# Surrogate-model predictions for known or invented materials (not simulated directly)

ML-r²SCAN run on Ti2NbGaIr (C2/m) finished: reflectance at a wavelength of 633 nm = 57.8 %
ML-r²SCAN run on NbAuAl2 (P4/nmm) finished: reflectance at a wavelength of 633 nm = 50.0 %
ML-r²SCAN run on In2Ga2Co16Rh5 (R32) finished: reflectance at a wavelength of 633 nm = 63.4 %
ML-r²SCAN run on Zr6Co8Sn42Pd7Pt (P3m1) finished: reflectance at a wavelength of 633 nm = 59.0 %
ML-r²SCAN run on Ba3Si2N2 (P21/m) finished: reflectance at a wavelength of 633 nm = 28.8 %
ML-r²SCAN run on Lu2CoGe2 (C2/m) finished: reflectance at a wavelength of 633 nm = 46.8 %
ML-r²SCAN run on SrIn6Sn (P4/mmm) finished: reflectance at a wavelength of 633 nm = 75.0 %
ML-r²SCAN run on Hf2VAu (P4/mmm) finished: reflectance at a wavelength of 633 nm = 50.5 %
ML-r²SCAN run on La3Ge2 (P4/mbm) finished: reflectance at a wavelength of 633 nm = 50.4 %
ML-r²SCAN run on ZrRhCu4 (F-43m) finished: reflectance at a wavelength of 633 nm = 54.1 %
ML-r²SCAN run on ScNbPd2 (P4/mmm) finished: reflectance at a wavelength of 633 nm = 63.3 %
ML-r²SCAN run on HfSc4In8Ru15Rh2 (I4/mmm) finished: reflectance at a wavelength of 633 nm = 49.0 %